## KAg2As [#59]
ML-r2SCAN results
remark: without LO-TO splitting
highest Γ-point phonon frequency: 196 cm⁻¹

## LaPO3 [#15]
ML-r²SCAN+U results
remark: without LO-TO splitting
highest Γ-point phonon frequency: 1001 cm⁻¹

## ZnMnTeSe [#160]
ML-r²SCAN+rVV10 results
remark: without LO-TO splitting
highest Γ-point phonon frequency: 221 cm⁻¹

## LaScAu2O2Te2 [#99]
ML-r2SCAN results
remark: without LO-TO splitting
highest Γ-point phonon frequency: 456 cm⁻¹

## Hf6Al16Si7 [#225]
ML-r2SCAN results
remark: without LO-TO splitting
highest Γ-point phonon frequency: 438 cm⁻¹

## La6C3F2 [#12]
ML-r2SCAN results
remark: without LO-TO splitting
highest Γ-point phonon frequency: 403 cm⁻¹

## Ba4ZrSb4 [#2]
ML-r²SCAN+rVV10 results
remark: without LO-TO splitting
highest Γ-point phonon frequency: 207 cm⁻¹

## LiHgPS4 [#82]
ML-r2SCAN results
remark: without LO-TO splitting
highest Γ-point phonon frequency: 549 cm⁻¹

## Ca3Sr4O7 [#71]
ML-r2SCAN results
remark: without LO-TO splitting
highest Γ-point phonon frequency: 477 cm⁻¹

## CdMnAsO6 [P-31c]
ML-r²SCAN+U results
remark: without LO-TO splitting
highest Γ-point phonon frequency: 706 cm⁻¹

## ZnIn2Se3 [R3m]
ML-r2SCAN results
remark: without LO-TO splitting
highest Γ-point phonon frequency: 241 cm⁻¹

## KCrGeClO5 [#143]
ML-r2SCAN results
remark: without LO-TO splitting
highest Γ-point phonon frequency: 923 cm⁻¹

## Ag2ZnGeTe4 [#82]
ML-r²SCAN+rVV10 results
remark: without LO-TO splitting
highest Γ-point phonon frequency: 214 cm⁻¹

## Ca4SbAsO [#160]
ML-r2SCAN results
remark: without LO-TO splitting
highest Γ-point phonon frequency: 392 cm⁻¹

## CuBS2 [#29]
ML-r²SCAN+rVV10 results
remark: without LO-TO splitting
highest Γ-point phonon frequency: 699 cm⁻¹

## Ag3AsS4 (silver thioarsenate) [#31]
ML-r2SCAN results
remark: without LO-TO splitting
highest Γ-point phonon frequency: 387 cm⁻¹

## FrAgH4IF7 [#11]
ML-r2SCAN results
remark: without LO-TO splitting
highest Γ-point phonon frequency: 3171 cm⁻¹

## BaSn6N8 [#44]
ML-r2SCAN results
remark: without LO-TO splitting
highest Γ-point phonon frequency: 776 cm⁻¹

## SrMnAsO6 [#149]
ML-r²SCAN+U results
remark: without LO-TO splitting
highest Γ-point phonon frequency: 697 cm⁻¹

## In6MoO12 [#148]
ML-r2SCAN results
remark: without LO-TO splitting
highest Γ-point phonon frequency: 802 cm⁻¹

## Gd3Ge2O8Cl [#15]
ML-r2SCAN results
remark: without LO-TO splitting
highest Γ-point phonon frequency: 852 cm⁻¹

## SrTaSe3S7 [I-4]
ML-r²SCAN+rVV10 results
remark: without LO-TO splitting
highest Γ-point phonon frequency: 429 cm⁻¹

## CaV2O6 (calcium metavanadate) [#62]
ML-r2SCAN results
remark: without LO-TO splitting
highest Γ-point phonon frequency: 993 cm⁻¹

## CaMnSi [P4/nmm]
ML-r2SCAN results
remark: without LO-TO splitting
highest Γ-point phonon frequency: 300 cm⁻¹